## YNbO4 [I41/a], Nb vacancy
ML-HSE06 hybrid DFT results
remark: further charges may be stable
transition level ε(1+/0) measured from the VBM: 1.80 eV

## Al0.375Ga0.625P0.0625Sb0.9375/AlAs1−xSbx (x = 0.6875) interface, coherently strained to (001)-oriented GaSb
ML-HSE06 with spin–orbit coupling results
remark: this method failed a lab check
valence band step from AlAs0.3125Sb0.6875 to Al0.375Ga0.625P0.0625Sb0.9375: 0.35 eV

## Ga2Si [C2], (201) face
ML-r2SCAN meta-GGA results
surface energy γ: 0.77 J m-2

## Ce8Ge2ZrO20 [C2/m]
ML-r²SCAN+U results
bulk modulus B_0: 163 GPa

## Ag2SeF6 [P42/mnm]
ML-r2SCAN meta-GGA results
remark: without LO-TO splitting
highest optical phonon frequency at Γ: 515 cm⁻¹

## amorphous SiAlOxNy (Si:Al = 79:21, O:N = 77:23)
ML-r²SCAN+rVV10 results
remark: a learned potential made the glass
formation energy relative to the pure elements: -2.48 eV/atom

## Zr6CrBr12 [R-3]
ML-HSE06 hybrid DFT results
estimated bandgap energy: 1.38 eV

## amorphous Mo91Y9 oxide
ML-r²SCAN+rVV10 results
remark: a learned potential made the glass
mass density ρ_m: 4.66 g/cm³

## Mg2Pt3Zn4 [C2/m]
ML-r2SCAN meta-GGA results
modulus of elasticity in shear: 45.9 GPa

## Ta(111)/1L-BiOCl contact
ML-r²SCAN+rVV10 with HSE06 band edges results
remark: this method failed a lab check
Φ_Bn: -0.59 eV

## amorphous Hf0.26Te0.38S0.36
ML-r²SCAN with HSE06's shift results
remark: a learned potential made the glass; this method failed a lab check
estimated optical band gap E_g from the Tauc plot: 1.37 eV

## amorphous TiSiLaOxNy (Ti:Si:La = 59:34:7, O:N = 89:11)
an ML model of a learned potential results
ρ_mass: 3.80 g/cm³